Surrogate-model predictions

We ran estimated HSE06 on the (Mg_C–Sb_C) defect complex in 3C-CSi and found that its E_b (Mg_C⁺ + Sb_C⁺ → (Mg_C–Sb_C)²⁺, positive means attraction) is 0.53 eV.
We ran ML-predicted HSE06 on the (Ge_Al–Niᵢ) defect complex in α-Al₂O₃ in R3̄c, #167 and found that its E_b (Ge_Al⁺ + Niᵢ⁰ → (Ge_Al–Niᵢ)⁺, positive means attraction) is 0.57 eV.
We ran surrogate HSE06 on Sn on Ga's site next to interstitial Mn in beta-Ga2O3 in C2/m and found that its E_b (neutral pair from neutral constituents, positive means attraction) is -0.03 eV.
We ran estimated HSE06 on the (C_Si–O_Si) defect complex in zinc-blende Si₀.₅Ge₀.₅ (long-range-ordered alloy) and found that its E_b (C_Si⁰ + O_Si²⁻ → (C_Si–O_Si)²⁻, positive means attraction) is 0.33 eV.